formula & symmetry & system & method & remark & result \\
\hline
Ti5Si3/H-terminated diamond(110) Schottky contact & - & - & ML-r2SCAN with HSE06 band edges & this method failed a lab check & electron barrier 4.91 eV \\
RhZr2Te4(110) slab & C2/m & - & ML-r2SCAN+rVV10 & - & work function 4.61 eV \\
Cs3InSb2(100) slab & Ibam & from the bulk band edges & ML-HSE & - & ionization potential 2.35 eV \\
Ir(110) grown on NbTe2(20-1) & - & - & ML-r2SCAN+rVV10 & this method failed a lab check & work of separation 2.13 J/m² \\
PdGa/β-Ga2O3(100) Schottky contact & - & - & ML-r²SCAN & - & interface energy 1.59 J/m² \\
SrAuGaSe3 & C2/m & - & ML-HSE & - & electronic permittivity 6.41 \\
Pb(001) on BaO-ended BaSnO3(001) (cubic perovskite structure) & - & - & ML-r2SCAN+rVV10 with HSE06 band edges & - & electron barrier -0.16 eV \\
Ba5Ag2Sn & I4/mcm & - & ML-r²SCAN & - & shear modulus 8.9 GPa \\